Approximate values from a learned model for possibly hypothetical materials

Cr$_{3}$Ge/AlGaAs$_{2}$ (110); ML-r²SCAN; specific interface energy γ$_{i}$: 1.8 J/m²
La1 Mg4 Sc1 [P6/mmm, No. 191]; ML-r²SCAN; B$_{0}$: 41 GPa
MgTi on top of a-Al$_{2}$O$_{3}$; ML-r²SCAN (remark: a learned potential made the glass); work of adhesion W$_{ad}$ for rigid separation: 1.9 J/m²
Pnma GdScO3(001) on P42/nmc HfO2(100); ML-r2SCAN+rVV10 with HSE06 band edges (remark: 4f levels left out); VBM of GdScO$_{3}$ relative to HfO$_{2}$: 0.3 eV
non-crystalline Te$_{0.32}$S$_{0.3}$Ge$_{0.19}$Ga$_{0.11}$Si$_{0.08}$; ML-r2SCAN+D3 (remark: a learned potential made the glass); predicted band gap (tail states excluded): 1.4 eV
celecoxib form III (C$_{17}$H$_{14}$F$_{3}$N$_{3}$O$_{2}$S); ML-r2SCAN+rVV10; B$_{0}$: 13 GPa
C1 Ca3 N1 [R3m, No. 160], (01$\bar{1}$5) facet; ML-PBEsol; γ$_{surf}$: 0.6 J/m²
C$_{15}$H$_{22}$O$_{2}$ [P2$_{1}$, No. 4], B$_{\mathrm{C}}$ defect, under the most favorable growth conditions for the defect; ML-r2SCAN with HSE06 band edges (remark: further charges may be stable); formation energy (E$_{F}$ = E$_{g}$/2): 2.6 eV
HoAu2 [I4/mmm], (001) surface; ML-r²SCAN; work function Φ: 4.8 eV
amorphous Se40Ga30Ti30 oxide; ML-r2SCAN+rVV10 (remark: a learned potential made the glass); ΔE$_{f}$: -2.0 eV/atom
SrNi6Zn12 [R-3m]; ML-r²SCAN; predicted VBM–CBM gap: 0.0 eV
I1 N1 Th1 [P4/nmm, No. 129], Si$_{\mathrm{N}}$ defect, under the most favorable growth conditions for the defect; ML-r2SCAN+rVV10 with HSE06 band edges (remark: further charges may be stable); formation energy (E$_{F}$ = E$_{g}$/2): 3.4 eV
As1 Mg2 P3 Si2 [C2, No. 5]; ML-r2SCAN+rVV10; average lattice thermal conductivity κ$_{L}$ at room temperature without isotope scattering (Boltzmann transport equation, r2SCAN): 20 W/(m·K)
Cu1 Ni14 Si1 [Amm2, No. 38], (001) facet; ML-r²SCAN; work function Φ: 4.8 eV
RbMoReO7 [Cmc21]; ML-PBEsol+U (remark: without LO-TO splitting); top zone-centre optical mode: 1027 cm-1
In$_{0.75}$Ga$_{0.25}$As$_{0.375}$P$_{0.625}$–Al$_{0.5625}$Ga$_{0.4375}$As$_{0.625}$P$_{0.375}$ heterointerface grown on In$_{0.3125}$Al$_{0.6875}$As(001); ML-HSE06+SOC (remark: this method failed a lab check); VBM of In$_{0.75}$Ga$_{0.25}$As$_{0.375}$P$_{0.625}$ relative to Al$_{0.5625}$Ga$_{0.4375}$As$_{0.625}$P$_{0.375}$: 0.1 eV